At the ML-r2SCAN+rVV10 with HSE06 band edges level, Pt(110) (Fm-3m)/PoO2(111) (Fm-3m) (remark: this method failed a lab check) shows an electron barrier of 0.19 eV.
At the ML-r2SCAN+rVV10 with HSE06 band edges level, Fm-3m NbN(100) on Ia-3 Zn3P2(110) (remark: this method failed a lab check) shows an electron barrier of 0.82 eV.
According to ML-r2SCAN+rVV10 with HSE06 band edges, I41/amd Mo2N(001) on P4/nmm Ba2OTe(001) (remark: this method failed a lab check) has an electron barrier of 0.13 eV.
According to ML-r2SCAN+rVV10 with HSE06 band edges, ScB2(11-20) (P6/mmm)/ThCl4(101) (I41/amd) (remark: this method failed a lab check) has an electron barrier of 0.90 eV.
According to ML-r2SCAN+rVV10 with HSE06 band edges, Ti(0001) (P63/mmc)/PbSe(100) (Fm-3m) (remark: this method failed a lab check) has an electron barrier of -0.04 eV.
According to ML-r2SCAN+rVV10 with HSE06 band edges, Ti2AlC(0001) (P63/mmc)/LiO(10-10) (P63/mmc) (remark: this method failed a lab check) has an electron barrier of 2.16 eV.
According to ML-r2SCAN+rVV10 with HSE06 band edges, TiAl3(001) (I4/mmm)/BaSnO3(110) (Pm-3m) (remark: this method failed a lab check) has an electron barrier of -0.70 eV.
According to ML-r2SCAN+rVV10 with HSE06 band edges, Nb2Se(100) (C2/m)/AgPF6(110) (Ia-3) (remark: this method failed a lab check) has an electron barrier of 1.86 eV.
At the ML-r2SCAN+rVV10 with HSE06 band edges level, ScPt(110) (Pm-3m)/InP(100) (F-43m), fit 2 (remark: this method failed a lab check) shows an electron barrier of 0.38 eV.
According to ML-r2SCAN+rVV10 with HSE06 band edges, Fe(110) (Im-3m)/GaP(110) (F-43m), fit 2 (remark: this method failed a lab check) has an electron barrier of 0.96 eV.
At the ML-r2SCAN+rVV10 with HSE06 band edges level, Th(100) (Fm-3m)/YAlO3(001) (Pnma) (remark: this method failed a lab check) shows an electron barrier of 2.67 eV.
According to ML-r2SCAN+rVV10 with HSE06 band edges, ZrH2(101) (I4/mmm)/Mg2V2O7(001) (P-1) (remark: this method failed a lab check) has an electron barrier of 0.44 eV.